Machine-learning estimates for known or invented materials

ErSb on GaN(0001) was studied in ML-r2SCAN with HSE06 band edges (remark: this method failed a lab check; 4f levels left out), where its electron barrier equals 0.73 eV. Ti5Sn3 on GaP(001) was studied in ML-r2SCAN with HSE06 band edges (remark: this method failed a lab check), where its electron barrier equals 1.12 eV. AlN(0001) contacted by Cr was studied in ML-r2SCAN with HSE06 band edges (remark: this method failed a lab check), where its electron barrier equals 2.93 eV. Within ML-r2SCAN with HSE06 band edges, AlGaN2(0001) contacted by ScAl3 (remark: this method failed a lab check) is found to have an electron barrier of 1.13 eV. GaN(000-1) contacted by V3Pd was studied in ML-r2SCAN with HSE06 band edges (remark: this method failed a lab check), where its electron barrier equals 1.09 eV. Within ML-r2SCAN with HSE06 band edges, TiCo2 on diamond(001) (remark: this method failed a lab check) is found to have an electron barrier of 3.95 eV. Within ML-r2SCAN with HSE06 band edges, β-Ga2O3(010) contacted by ScAs (remark: this method failed a lab check) is found to have an electron barrier of 0.21 eV. Si(110) contacted by Pd3Sn, with interfacial Te was studied in ML-r2SCAN with HSE06 band edges (remark: this method failed a lab check), where its electron barrier equals 0.38 eV. Within ML-r2SCAN with HSE06 band edges, InP(110) contacted by TaPt3 (remark: this method failed a lab check) is found to have an electron barrier of 0.32 eV. β-Ga2O3(-201) contacted by VGe2 was studied in ML-r2SCAN with HSE06 band edges (remark: this method failed a lab check), where its electron barrier equals 0.19 eV. β-Ga2O3(-201) contacted by Rh2P was studied in ML-r2SCAN with HSE06 band edges (remark: this method failed a lab check), where its electron barrier equals 0.79 eV. Within ML-r2SCAN with HSE06 band edges, Si(110) contacted by Er5Si3, with interfacial Pt (remark: this method failed a lab check; 4f levels left out) is found to have an electron barrier of 0.44 eV. ZnO(10-10) contacted by ErPt3 was studied in ML-r2SCAN with HSE06 band edges (remark: this method failed a lab check; 4f levels left out), where its electron barrier equals -0.23 eV. c-BN(110) contacted by La2Ni3 was studied in ML-r2SCAN with HSE06 band edges (remark: this method failed a lab check), where its electron barrier equals 2.29 eV. TiCu on InP(001) was studied in ML-r2SCAN with HSE06 band edges (remark: this method failed a lab check), where its electron barrier equals 0.26 eV. Within ML-r2SCAN with HSE06 band edges, 4H-SiC(000-1) contacted by ZrZn2 (remark: this method failed a lab check) is found to have an electron barrier of 1.61 eV. GaN(10-10) contacted by PdCoO2 was studied in ML-r2SCAN with HSE06 band edges (remark: this method failed a lab check), where its electron barrier equals 1.43 eV. Within ML-r2SCAN with HSE06 band edges, O-terminated diamond(111) contacted by Cr3Si (remark: this method failed a lab check) is found to have an electron barrier of 2.87 eV. Si(110) contacted by CuAl2, with interfacial O was studied in ML-r2SCAN with HSE06 band edges (remark: this method failed a lab check), where its electron barrier equals 0.50 eV. diamond(110) contacted by NiSi2 was studied in ML-r2SCAN with HSE06 band edges (remark: this method failed a lab check), where its electron barrier equals 4.40 eV. AlN(0001) contacted by Sn was studied in ML-r2SCAN with HSE06 band edges (remark: this method failed a lab check), where its electron barrier equals 2.10 eV. Ge(111) contacted by YZn was studied in ML-r2SCAN with HSE06 band edges (remark: this method failed a lab check), where its electron barrier equals 0.38 eV. Within ML-r2SCAN with HSE06 band edges, Si(100) contacted by Sc5Si3, with interfacial Al (remark: this method failed a lab check) is found to have an electron barrier of 0.20 eV. ScIn3 on Ge(110) was studied in ML-r2SCAN with HSE06 band edges (remark: this method failed a lab check), where its electron barrier equals 0.45 eV. SiGe(100) contacted by LuB2 was studied in ML-r2SCAN with HSE06 band edges (remark: this method failed a lab check), where its electron barrier equals 0.48 eV. CdS(10-10) contacted by ScIr was studied in ML-r2SCAN with HSE06 band edges (remark: this method failed a lab check), where its electron barrier equals 0.06 eV. AlSb(110) contacted by La3Sn7 was studied in ML-r2SCAN with HSE06 band edges (remark: this method failed a lab check), where its electron barrier equals 0.90 eV. Within ML-r2SCAN with HSE06 band edges, c-BN(001) contacted by La2Sn5 (remark: this method failed a lab check) is found to have an electron barrier of 3.68 eV. CdS(0001) contacted by YIn3 was studied in ML-r2SCAN with HSE06 band edges (remark: this method failed a lab check), where its electron barrier equals -0.29 eV. Within ML-r2SCAN with HSE06 band edges, diamond(111) contacted by HfIr3 (remark: this method failed a lab check) is found to have an electron barrier of 4.27 eV. GaN(10-10) contacted by Ni3Sb was studied in ML-r2SCAN with HSE06 band edges (remark: this method failed a lab check), where its electron barrier equals 1.23 eV. Within ML-r2SCAN with HSE06 band edges, GaN(0001) contacted by YRh (remark: this method failed a lab check) is found to have an electron barrier of 0.80 eV.